Rough figures, taken from calculations and perturbed at random

Compound & Symmetry & Case & Theory & Remark & Result \\
\hline
bixbyite In2O3 & - & N_O-W_In pair & approximate HSE06 & the host may rearrange around N_O–W_In(+5); N_O–W_In(+5) may not be converged & binding energy associated with N_O(+2) + W_In(+3) → N_O–W_In(+5) -1.65 eV \\
silicon & - & Au at a site normally held by Si in the first coordination shell of C occupying one Si site & approximate HSE06 & - & binding energy for all-neutral constituents 0.91 eV \\
α-quartz SiO2 & - & Hf substituting for Si and one N atom in place of a host O atom side by side & approximate HSE06 & - & complex binding energy for total charge -1 -0.4 eV \\
α-quartz GeO2 & - & Al on Ge's site next to interstitial H & approximate HSE06 & - & binding energy for Al_Ge(0) + H_i(+1) → Al_Ge–H_i(+1) 0.6 eV \\
diamond & - & nearest-neighbor pair of a C vacancy and Si in place of one C atom & approximate HSE06 & - & fixed-charge binding energy (q = +1) 4.34 eV \\
BN & F-43m & Si on the B sublattice next to one C atom in place of a host B atom & approximate HSE06 & - & pair binding energy (C_B(-1) + Si_B(+1) → C_B–Si_B(0)) 1.86 eV \\
wurtzite ZnO & P63mc & S on O's site next to a vacancy of Zn & approximate HSE06 & S_O–v_Zn can rearrange into a lower defect & pair binding energy at total charge 0 2.36 eV \\
zinc-blende GaAs & - & nearest-neighbor pair of substitutional Mg on the Ga sublattice and substitutional As on the Ga sublattice & approximate HSE06 & - & binding energy of the complex formed via As_Ga(+1) + Mg_Ga(-1) → As_Ga–Mg_Ga(0) 0.12 eV \\